{"compound": "amorphous SiO2/HfO2 with an oxide layer of 50% Na and 50% Sc", "method": "ML-DFT (r2SCAN)", "remark": "a learned potential made the glass; this method failed a lab check; the HfO2 is largely crystalline", "Vth change [V]": -0.969}